Q: What does ML-HSE06 hybrid DFT give for V_{F} in CH10AlFN2S6P2 (Cmcm) (remark: further charges may be stable)?
A: The acceptor ionization energy (0/−) is 3.50 eV.

Task: estimate the ML-r2SCAN with HSE06 band edges result for Cu_{Ge} in ZnAg2GeSe4 (I-4) (remark: further charges may be stable).
Answer: acceptor ionization energy (0/−) 0.68 eV

Task: estimate the ML-r2SCAN with HSE06 band edges result for Ba_{Co} in BaCoO3 (barium cobaltite) (P6_3/mmc) (remark: further charges may be stable).
Answer: acceptor ionization energy (0/−) 1.61 eV

Q: What does ML-r2SCAN with HSE06 band edges give for Sn_{Sb} in NiScSb (F-43m) (remark: further charges may be stable)?
A: The acceptor ionization energy (0/−) is 0.01 eV.

Q: What does ML-HSE06 hybrid DFT give for F_{S} in Ag4P2S6 (Cmc2_1) (remark: further charges may be stable)?
A: The acceptor ionization energy (0/−) is 1.18 eV.

Task: estimate the ML-HSE06 hybrid DFT result for C_{P} in AlSiP3 (Pnma) (remark: further charges may be stable).
Answer: acceptor ionization energy (0/−) 0.02 eV

Task: estimate the ML-HSE06 hybrid DFT result for C_{Bi} in BiNiSc (F-43m) (remark: further charges may be stable).
Answer: acceptor ionization energy (0/−) 0.00 eV

Q: What does ML-r2SCAN+rVV10 with HSE06 band edges give for V_{Nb} in NbAg3S4 (P-43m) (remark: further charges may be stable)?
A: The acceptor ionization energy (0/−) is 1.15 eV.

Task: estimate the ML-HSE06 hybrid DFT result for H_{i} in Ba(N3)2 (barium azide) (P2_1/m) (remark: further charges may be stable).
Answer: acceptor ionization energy (0/−) 3.04 eV

Task: estimate the ML-DD-RSH-CAM result for N vacancy in Ge3N4 (P31c) (remark: further charges may be stable).
Answer: acceptor ionization energy (0/−) 2.96 eV

Q: What does ML-r2SCAN with HSE06 band edges give for O_{i} in Cu3(BO3)2 (copper orthoborate) (R-3c) (remark: further charges may be stable)?
A: The acceptor ionization energy (0/−) is 1.75 eV.

Task: estimate the ML-r2SCAN+rVV10 with HSE06 band edges result for Pt_{Mg} in ordered Mg0.25Cd0.75Te (I-42m) (remark: further charges may be stable).
Answer: acceptor ionization energy (0/−) 1.19 eV